Estimated by a model fitted to DFT

Al2O3 (C2/m), Si migration by the interstitial mechanism, θ-phase, charge +2; estimated HSE06; migration barrier: 0.9 eV
SiC (F-43m), vacancy-mediated N diffusion on the C sublattice, 3C, singly negative; ML-r2SCAN; migration barrier: 3.83 eV
HfO2 (P21/c), W migration by the interstitial mechanism, monoclinic, charge +3; surrogate r2SCAN; migration barrier: 2.9 eV